Estimates for ideal, clean interfaces

When P63/mmc Co(0001) on I-42d CdSnAs2(110) is calculated with surrogate r2SCAN+rVV10 (remark: this method failed a lab check: work of separation), the work of separation is 2.1 J/m². When cubic HfN(100)/cubic YIr₂(111) is calculated with surrogate r2SCAN+rVV10, the work of separation is 2.7 J/m². When monoclinic CuAl(101̄)/D0a Cu₃Al(001) is calculated with surrogate r2SCAN+rVV10, the work of separation is 3.3 J/m². We ran surrogate r2SCAN+rVV10 on CsCl-type VTc(110)/cubic YPt₃(111) and found that its work of separation is 4.2 J/m². We ran surrogate r2SCAN+rVV10 on Fd-3m MgAl2O4(110) on Pm-3m UO3(110) and found that its work of separation is 2.2 J/m². We ran surrogate r2SCAN+rVV10 on trigonal SiTe₂(0001)/A15 Nb₃Au(111) and found that its work of separation is 3.1 J/m². When tetragonal CoPt(100)/hexagonal TaSi₂(101̄1) is calculated with surrogate r2SCAN+rVV10, the work of separation is 4.6 J/m². When orthorhombic PdGe(101)/monoclinic TaAs₂(101̄) is calculated with surrogate r2SCAN+rVV10, the work of separation is 2.1 J/m². We ran surrogate r2SCAN+rVV10 on hexagonal Pt₂B(0001)/γ-Li₃PO₄(100) (remark: this method failed a lab check: work of separation) and found that its work of separation is 0.8 J/m². When tetragonal Ta₂B(001)/pyrite-type PtAs₂(100) is calculated with surrogate r2SCAN+rVV10 (remark: this method failed a lab check: work of separation), the work of separation is 3.9 J/m². When 3C-Ag(111)/trigonal NiTe₂(0001) is calculated with surrogate r2SCAN+rVV10, the work of separation is 1.2 J/m². We ran surrogate r2SCAN+rVV10 on CsCl-type TiTc(110)/cubic Pd₁₆S₇(110) and found that its work of separation is 4.1 J/m². When CsCl-type YAg(100)/TaN(101̄0) (P6̄2m) is calculated with surrogate r2SCAN+rVV10, the work of separation is 4.1 J/m². We ran surrogate r2SCAN+rVV10 on R-3m GeSb2Te4(0001) on Fddd Sc2S3(001) and found that its work of separation is 0.4 J/m². We ran surrogate r2SCAN+rVV10 on tetragonal Cu₂HgGeS₄(001)/cubic CaO(100) and found that its work of separation is 0.7 J/m². When simple cubic Po(100)/tetragonal Th₂N₂Te(103) is calculated with surrogate r2SCAN+rVV10 (remark: this method failed a lab check: work of separation), the work of separation is 0.6 J/m².